{"formula": "MgCu3", "sg": "Cmmm", "xc": "ML-r2SCAN", "estimated energy band gap [eV]": 0.00}
{"formula": "a-Si–Mg–Sc–O (19 at.% Si, 17.5 at.% Mg, 3.2 at.% Sc and 60.3 at.% O)", "xc": "ML-r2SCAN", "remark": "a learned potential made the glass", "energy of formation [eV atom⁻¹]": -2.99}
{"formula": "interface of In0.1875Al0.625Ga0.1875Sb with InGaSb (87.5% In), (001) orientation, at the in-plane lattice constant of In0.75Al0.25As", "xc": "ML-HSE06+SOC", "remark": "this method failed a lab check", "barrier height for holes going from In0.1875Al0.625Ga0.1875Sb to In0.875Ga0.125Sb [eV]": -0.47}
{"formula": "a-Ba–Hf–O (20.5 at.% Ba, 19.7 at.% Hf and 59.8 at.% O)", "xc": "ML-r²SCAN+rVV10", "remark": "a learned potential made the glass", "dens. [g/cc]": 6.92}
{"formula": "Pd4YGe2 (110) surface", "sg": "P4_2/mnm", "xc": "ML-BEEF-vdW, on RPBE's structures", "CO adsorption energy (BEEF-vdW) [eV]": -1.13}
{"formula": "MnSrGeO5", "sg": "P2_12_12_1", "xc": "ML-r²SCAN+U", "electron effective mass [m0]": 3.6}
{"formula": "K6O2Se (2-1-12) surface", "sg": "P-31m", "xc": "ML-r²SCAN+rVV10", "ionization potential (IP) [eV]": 2.05}
{"formula": "Ni on β-Ga2O3(-201)", "xc": "ML-r2SCAN", "energy per unit interface area [J m-2]": 2.04}
{"formula": "Au in Al at 850 K", "xc": "ML-r2SCAN", "Gibbs energy of GB segregation [eV]": -0.43}
{"formula": "a-InTiGeAs (atomic ratio In:Ti:Ge:As = 11:7:56:26)", "xc": "ML-r²SCAN with HSE06's shift", "remark": "a learned potential made the glass; this method failed a lab check", "estimated optical gap E_opt from Tauc extrapolation [eV]": 0.64}
{"formula": "Ga5In3Zn8O20", "sg": "R3m", "xc": "ML-r2SCAN", "static εr": 11.4}
{"formula": "Ti9AlMg2N12 (21-30) surface", "sg": "P6_3mc", "xc": "an ML model of the study of adsorption in HSE06 (starting from r²SCAN's structures)", "ΔE_ads(OH) at the HSE06 level [eV]": -1.81}